Calculated results with some random noise added

diamond cubic Si (Fd-3m), Na interstitial adjacent to Pt substituting for Si; approximate HSE06; CBM-referenced depth of ε(+1/0) 0.03 eV